Estimates for ideal, clean interfaces

Compound & Method & Remark & Work of separation [J/m²] \\
\hline
orthorhombic NiB (111) on a tetragonal Sr3Ti2O7 (001) substrate & ML-estimated r2SCAN+rVV10 & this method failed a lab check: work of separation & 0.82 \\
cubic ZrRh3 (100) on an orthorhombic YScO3 (001) substrate & ML-estimated r2SCAN+rVV10 & this method failed a lab check: work of separation & 1.95 \\